Estimates for ideal, clean interfaces

{"formula": "AuSn4(010) (Ccce) deposited on sodium iodide (110) (Fm-3m)", "xc": "ML-predicted r2SCAN+rVV10", "remark": "this method failed a lab check: work of separation", "W_sep [J m⁻²]": 0.29}